Estimates, from a fitted model

Columns: ML-estimated volume per atom [Å³]; ML-estimated indentation hardness [GPa]; ML-estimated formation enthalpy [eV/atom]; ML-estimated thermal conductivity [W/(cm K)]
I3H12C2N2Br (P2_1/m), 14.87 0.98 -0.29 0.0119
Cu1 Er1 O3, 11.79 8.7 -2.4 0.0478
BaCuSe (P42/mmc), 26.3 2.15 -1.3 0.0146
Ba3 C1 Er1 F7 O3, 15.78 2.41 -3.7 0.0118
Cs2ZnGe2S6 (C2221), 28.3 1.95 -1.0 0.0085
Tb4P3, 23.5 5.1 -1.6 0.071
Cs2 Cu1 I3, 44.4 0.451 -1.3 0.00416
Cs3TiO3(NH2), 19.67 2.29 -1.7 0.0077